Approximate values from a learned model for possibly hypothetical materials (not first-principles results):

## Fe2Cd2Zn5GeS10 (Pmm2)
ML-DD-r2SCANH with spin-orbit coupling results
predicted band gap E_g: 1.84 eV

## amorphous La69Ti17Zr14 oxide
ML-r2SCAN+rVV10 results
remark: a learned potential made the glass
ΔE_f: -3.69 eV per atom

## Na5InSi5Ge3 (P2_1/m), In vacancy (V_In)
ML-HSE results
remark: further charges may be stable
transition level ε(0/−) measured from the VBM: 0.29 eV

## Ca2Mg4Cr2PN7 (P-1)
ML-r²SCAN results
effective mass of electrons: 3.0 m₀